According to ML-r2SCAN, Sr5BaO6 in C2/m has an electronic permittivity of 3.56. At the ML-r2SCAN level, amorphous TiNi (atomic ratio Ti:Ni = 56:44) (remark: a learned potential made the glass) shows a density of 6.24 g/cm³.